All results below come from a machine-learned surrogate that estimates what the named method would give; none is a calculation or measurement. Some random noise has been added.

Here the pair binding energy (energy released on pairing) for neutral pair from neutral constituents for the Ba_Ge-F_i associate in zinc-blende Si0.5Ge0.5 (an ordered alloy) is given by ML-HSE as about 2.0 eV.
System: W(110) in contact with AlF3(01-12) across an interface containing a sheet density of 5.6e14 S atoms per cm² (remark: this method failed a lab check: a work of adhesion's change between two substrates); functional: ML-r²SCAN+rVV10; relaxed separation work: 0.29 J m-2.
Note on the vanadium interstitial attached to a vacancy whose nearest neighbours include one Bi in diamond cubic Si (Fd-3m) (remark: all defects neutral): binding energy of the added interstitial with ML-HSE is 2.6 eV.
[ML-HSE] The binding energy (positive if they attract) (between neutral defects) for a Bi_F-P_F pair in cubic calcium fluoride is 3.3 eV.
The ML-r²SCAN number for the relaxed work of separation (cost per unit area of detaching the film, with the impurity on the more favourable face) of the Ir(001)/Pd2Si(10-11) stack with 11.7 atoms of O per square nanometre between the layers (remark: not checked against measurements) is 1.21 J m-2.
For an interface between a-Al0.6Hf0.4O1.7 and SiGe(100) containing an extra Zr atom between lattice sites (remark: an idealized interface; a learned potential made the glass), the segregation energy (dopant energy at the best interface site minus that inside the semiconductor) expected from ML-r²SCAN is -4.1 eV.
We consider Co incorporated on the Ge sublattice adjacent to interstitial N in zinc blende SiGe (F-43m, no. 216, ordered alloy), for which the ML-HSE complex binding energy (energy cost of separating the pair) for neutral pair from neutral constituents is about 1.5 eV.
Turning to Cu3Se2 on Si(100) with a substitutional B atom at the interface (remark: an idealized interface), the ML-r²SCAN energy of segregation (dopant at the optimal interface site minus dopant in the semiconductor) amounts to -0.30 eV.
For the binding energy for neutral defects (energy released on pairing) for a Mo_C-Zn_i pair in C (Fd-3m), the ML-HSE value is 4.50 eV.
With exchange and correlation described by ML-r²SCAN, the work of adhesion (energy per area to part the interface into relaxed surfaces, leaving the impurity where the energy is lower) for Fe(110) bonded to MgSiN2(100) with 4.7 atoms of C per square nanometre in between (remark: not checked against measurements) is 2.20 J m-2.
Evaluating the binding energy (positive if they attract) (between neutral defects) for the complex formed by a palladium interstitial and barium incorporated on the silicon sublattice in zinc-blende SiGe (F-43m, ordered mixed crystal) with ML-HSE gives 2.5 eV.
For a single Ag interstitial sitting between the Sn (white tin) film and the Si(111) surface (remark: an idealized interface), the dopant segregation energy (positive if the dopant prefers the semiconductor interior to every interface site) expected from ML-r²SCAN is about -2.6 eV.
For reference, the ML-r²SCAN+rVV10 work of adhesion (energy per area to part the interface into relaxed surfaces, leaving the impurity where the energy is lower) for Ba(110) on TaN-terminated Ta2N(10-11) with Si at 1.75 monolayer coverage where the two meet (remark: this method has passed no lab check, and failed one on pairs that react) is 1.9 J m-2.
ML-HSE predicts the total association energy (energy released when the vacancy and all dopants come together, all species neutral) for the B3SV complex in germanium (Ge) to be about 2.5 eV.
Entry for the Na interstitial located at the Ge(100)/a-Tm0.9Zn0.1O1.45 boundary (remark: an idealized interface; a learned potential made the glass): ML-r²SCAN dopant segregation energy (best interface site relative to the semiconductor interior, negative if the interface is preferred) = -3.0 eV.
